Machine-learning estimates, not calculations

According to estimated r2SCAN+rVV10, hexagonal Cd(0001) grown on chalcopyrite MgGeP2(110) (remark: this method failed a lab check: work of separation) has a work of separation W_sep of 0.78 J/m^2.
According to estimated r2SCAN+rVV10, kagome CoSn(20-21) grown on cubic Ir(111) has a work of separation W_sep of 4.01 J/m^2.
According to estimated r2SCAN+rVV10, cubic CdTe(110) grown on β-BeO2H2(001) has a work of separation W_sep of 0.35 J/m^2.
At the estimated r2SCAN+rVV10 level, trigonal SrGeTeO6(0001) grown on orthorhombic ScAlN2(100) [wurtzite (11-20)] shows a work of separation W_sep of 1.04 J/m^2.
At the estimated r2SCAN+rVV10 level, Im-3m K(111) on Fm-3m Na2Se(111) (remark: this method failed a lab check: work of separation) shows a work of separation W_sep of 0.23 J/m^2.
At the estimated r2SCAN+rVV10 level, orthorhombic SrSn(001) grown on hexagonal AlN(10-10) (remark: this method failed a lab check: work of separation) shows a work of separation W_sep of 1.18 J/m^2.
According to estimated r2SCAN+rVV10, tetragonal TaO2(101) grown on tetragonal Nb5Ge3(110) has a work of separation W_sep of 2.91 J/m^2.
At the estimated r2SCAN+rVV10 level, MoB(112) with a Sr(111) overlayer (remark: this method has passed no lab check, and failed one on pairs that react) shows a work of separation W_sep of 2.15 J/m^2.
According to estimated r2SCAN+rVV10, hexagonal Ho(10-10) grown on orthorhombic Hf3AlN(021) has a work of separation W_sep of 3.27 J/m^2.
At the estimated r2SCAN+rVV10 level, orthorhombic Pd2B(010) grown on hexagonal ZnO(11-20) (remark: this method failed a lab check: work of separation) shows a work of separation W_sep of 1.34 J/m^2.
At the estimated r2SCAN+rVV10 level, cubic Nb3Sn(100) grown on monoclinic La2Si2O7(011) (remark: this method failed a lab check: work of separation) shows a work of separation W_sep of 1.5 J/m^2.
According to estimated r2SCAN+rVV10, cubic YPt3(110) grown on cubic NdSe(100) has a work of separation W_sep of 2.79 J/m^2.